These calculated values have been blurred a little, so none is exact.

System: F hopping between interstitial positions in SnO (P4/nmm, tetragonal, charge state -1); functional: approximate DFT-HSE06; migration barrier in the (0 0 1) plane: about 0.4 eV.
The electron barrier height shift that approximate r²SCAN (VASP, relaxed) assigns to an amorphous Ti0.50(Si,Ge)0.50 contact on Si0.5Ge0.5 (sample 18) with B in place of the plane-1 Si atom at site 1 (adjacent to 1 Ti, 1 Ge and 3 Si) is about 0.19 eV.
If you need the metastable (3−/2−) defect level below the bottom of the conduction band for a Zr-site vacancy adjacent to H at an interstitial site (V_Zr–H_i) in HfZrO4 (Pc, an ordered alloy), approximate DFT-HSE06 gives 4.04 eV.
In the approximate r²SCAN+rVV10 with HSE06 band edges description of tetragonal AlInP2(001) [zincblende (100)] grown on tetragonal K2MgH4(001), the valence band lineup (AlInP2 measured from K2MgH4) is 1.41 eV.
For the valence band lineup (In0.125Al0.6875Ga0.1875As0.5625P0.4375 measured from In0.4375Al0.5625P) for In0.125Al0.6875Ga0.1875As0.5625P0.4375/In0.4375Al0.5625P on GaAs(001), the approximate HSE06 + SOC value is 0.14 eV.
In approximate PBE0, the (3−/−) defect level above the top of the valence band associated with a Sc substitutional on Hf adjacent to a Sr substitutional on Hf (Sc_Hf–Sr_Hf) in HfZrO4 (Pc, an ordered alloy) is 1.92 eV.
Based on approximate PBE0, the (2+/3+) defect level above the top of the valence band for N on O's site next to N on O's site in β-Ga2O3 (C2/m) is estimated at 2.08 eV.
Evaluating the vacancy formation energy E_f for Cu migration by the vacancy mechanism in Mo (Im-3m, bcc, on Mo's site, paired with a vacancy of Mo) with approximate DFT-r2SCAN gives about 3.7 eV.
The energy of segregation to the interface from within InP obtained with approximate DFT-r2SCAN for the Bi-for-As or Bi-for-P substitution at the heterointerface of In0.5Al0.5As on (001)-oriented InP (0.72×10¹⁴ per cm²) is 0.00 eV.
In this work, the (−/+) defect level below the bottom of the conduction band for Ga on Al's site next to Ge on Al's site in α-Al2O3 (R-3c) at the approximate DFT-HSE06 level is 3.0 eV.
Going by approximate DFT-r2SCAN, the relative energy of the interface interstitial (main interface site as zero) for interstitial Cl at the GaP/Si(001) interface (1.69×10¹⁴ per cm²) should be about 0.0 eV.
Applied to W migration by the vacancy mechanism in Ru (P63/mmc, hcp, on Ru's site, paired with a vacancy of Ru), approximate DFT-r2SCAN gives the vacancy formation energy E_f as 3.0 eV.
